| Crystal | Symmetry | Method | low-frequency dielectric constant |
|---|---|---|---|
| LaCe2CuN4 | Cmcm | ML-r2SCAN meta-GGA | 48.5 |